# Neural-network predictions for real and hypothetical materials

Within ML-r²SCAN, BiDyZr₂S₆ (space group P2₁/m, #11) is found to have a shear modulus of elasticity of 29.9 GPa. a R3̄m Ba₃Nb₂O₈(0001)/P4̄m2 InGaAs₂(001) [zincblende (100)] junction was studied in ML-r²SCAN+rVV10 with HSE06 band edges, where its band offset VBM(film) − VBM(substrate) equals -3.70 eV. The S_O defect in Sr₃(PO₄)₂ (space group R3̄m, #166) (growth conditions giving the lowest defect formation energy) was studied in ML-r²SCAN with HSE06 band edges (remark: further charges may be stable), where its formation energy with the Fermi level at midgap equals 1.44 eV. Within ML-HSE06, the Se_As defect in CdGa₄As₄S (space group R3m, #160) (remark: further charges may be stable) is found to have a (−1/0) CTL above the VBM of 1.63 eV. I4/mcm BaTe2(100) on P42/nmc HfO2(101) was studied in ML-r²SCAN+rVV10 with HSE06 band edges, where its band offset VBM(film) − VBM(substrate) equals 3.90 eV. Within ML-r²SCAN with HSE06's shift, non-crystalline S-Te-Sb (28 at.% Te and 17 at.% Sb, balance S) (remark: a learned potential made the glass; this method failed a lab check) is found to have an estimated optical gap E_opt from Tauc extrapolation of 0.96 eV. amorphous Hf9Se91 was studied in ML-r²SCAN with HSE06's shift (remark: a learned potential made the glass; this method failed a lab check), where its estimated optical gap E_opt from Tauc extrapolation equals 1.44 eV. Li6MgV3I3O19 (space group Pmn21) was studied in ML-HSE06, where its estimated band gap equals 4.31 eV. Within ML-HSE06, C7H7NO5S (space group P-1) is found to have an estimated band gap of 3.85 eV. Sm4Mg2PdPtO12 (space group P-1) was studied in ML-HSE06 (remark: 4f levels left out), where its estimated band gap equals 3.03 eV. Within ML-HSE06, Au(O2)F2 (space group P-1) is found to have an ε∞ of 3.44. Within ML-r²SCAN, YVRh₂Bi₂ (space group Pmn2₁, #31) is found to have an ε∞ of 22.0. Within ML-r²SCAN+rVV10, C₁₂H₂₄B₂F₈Ag₅NdO₂₁ (space group R32, #155) is found to have a ΔHf of -1.14 eV atom⁻¹. Within ML-r²SCAN, crystalline Ta3ZrN4 on amorphous ZrO2 (remark: a learned potential made the glass) is found to have a rigid work of separation of 1.18 J/m². Within ML-r²SCAN, YPdSb2 (space group P4/nmm) is found to have a ΔHf of -0.87 eV atom⁻¹. Within ML-r²SCAN+rVV10, C₁₄H₈N₆S₂ (space group P1̄, #2) is found to have an estimated band gap of 2.24 eV.